Task: estimate the ML-r2SCAN result for HfTiAu (space group P4/nmm).
Answer: electron-phonon resistivity at 300 K 25.0 micro-ohm cm

Task: estimate the ML-r2SCAN+rVV10 result for melt-quenched amorphous Hf0.81Sr0.19O1.16N0.43 (remark: a learned potential made the glass).
Answer: dens. 8.65 g/cm3

Q: What does ML-r2SCAN+rVV10 with HSE06 band edges give for a face-centered cubic palladium(110) contact on cuprite cuprous oxide (110) (remark: this method failed a lab check)?
A: The barrier height ΦBn is 1.06 eV.

Task: estimate the ML-r2SCAN result for a (101)-oriented SrWO3 surface (space group Pnma, #62) (from the bulk band edges).
Answer: E_vac − E_VBM 3.08 eV

Task: estimate the ML-r2SCAN+rVV10 with HSE06 band edges result for monolayer SnS on Zn(0001) (remark: this method failed a lab check).
Answer: barrier height ΦBn 0.89 eV

Task: estimate the ML-r2SCAN result for Ta2WRu9 (space group P4/mmm, #123).
Answer: ωp 5.87 eV

Q: What does ML-r2SCAN+rVV10 give for strontium fluoride (111) with a cobalt(0001) overlayer (remark: this method failed a lab check)?
A: The W_sep is 0.50 J/m².

Q: What does ML-HSE06 give for Ba5B4O10F2 (space group C2/c, #15)?
A: The ion-clamped dielectric constant is 2.78.